Al6 Ga1 In7 O21 [P21/m]
functional: ML-r2SCAN+U
predicted band gap: 2.8 eV

crystalline CuRe on amorphous ZrO2
functional: ML-r²SCAN
remark: a learned potential made the glass; this method failed a lab check
effective work function: 4.2 eV

monolayer HfSe2 on Ta(110)
functional: ML-r2SCAN+rVV10 with HSE06 band edges
remark: this method failed a lab check
electron barrier: 0.3 eV

F3 Gd1 [Fm-3m]
functional: ML-r²SCAN
mean lattice thermal conductivity with one isotope of each element at 300 K by the Boltzmann equation in r2SCAN: 4 W/(m K)

Hf2 N1(001) slab [P4/nmm]
functional: ML-RPBE
adsorption energy of OH by RPBE: -1.7 eV

Zn0.5625Mg0.4375S0.5Se0.5/Al0.8125Ga0.1875As on ZnSe0.75Te0.25(110)
functional: ML-HSE06+SOC
remark: this method failed a lab check
hole barrier from the first layer into the second: -1.3 eV

Ga1 Ni2 Rh4 W5 [Pmn21], neutral vacant nickel site, Ni-rich
functional: ML-r²SCAN
formation energy: 2.1 eV

Ni3Pt3Se8 [Ima2]
functional: ML-r²SCAN
mean linear thermal expansion at 300 K: 9 ppm/K

BeSnP14 [P-421m], H on P's site
functional: ML-HSE
remark: further charges may be stable
transition level above valence band (+1/0): 0.3 eV

β-Al0.75In0.5Ga0.75O3/β-(Al0.25Ga0.75)2O3 heterojunction on a (001) β-Al0.5In0.25Ga1.25O3 substrate
functional: an ML model of a dielectric-dependent hybrid+SOC
remark: this method failed a lab check
electron barrier from the first layer into the second: 0.3 eV

Cu1 H5 K1 La1 [Ama2]
functional: ML-r²SCAN
hole mass: 1.1 m_e

As2 In1 Li3 Mo2 O14 [P21]
functional: ML-r²SCAN
electronic permittivity: 3.5

R-3m KTbS2(0001) grown on R-3m RbNdO2(0001)
functional: ML-r2SCAN+rVV10 with HSE06 band edges
remark: 4f levels left out
valence offset (film less substrate): 0.5 eV

As1 Ca1 Fe2 Ge1 [I4mm], neutral vacant arsenic site, As-rich
functional: ML-r2SCAN+rVV10
formation energy: 3.2 eV

WCo5Al4 [P4/mmm]
functional: ML-r²SCAN
shear modulus: 127 GPa

As1 Mn1(10-11) slab [P63/mmc]
functional: an ML model of the study of adsorption in HSE06 (starting from r2SCAN's structures)
adsorption energy of H by HSE06: 0.1 eV